Estimates, from a fitted model

Each compound, then its ML-estimated energy gap [eV]
Sb₀.₀₃Cu₂Ge₀.₉₇S₃: 1.6
CsAgSi₂O₅: 4.3
K0.95Rb0.05Tl0.9Br3: 2.3
Co₃(VO₄)₂·8H₂O: 2.5
Na₂GeP₂Se₆: 2.0
Li₀.₄Na₀.₆Br: 6.9
In₀.₉₄Ga₀.₀₆Sb: 0.23
Te2ZnHg: 0.66
Na₃HoTe₃: 2.0
HoFe₀.₉₉V₀.₀₁O₃: 2.1
InGa₀.₉₈Al₀.₀₂Cu₂Te₄: 1.2
Ni₀.₉Mn₀.₁SiN₂: 2.3
KHCO₂: 4.8
Ca₂SiOsO₆: 1.1
CH6NOF3 (Pm-3m): 7.4
Ta6Sn4P4Pb3O32: 3.5